compound & symmetry & theory & width of hyperbolic range [eV] \\
\hline
Ni$_{2}$Pt$_{3}$Ga$_{8}$ & Cmmm & ML-r2SCAN & 0.000 \\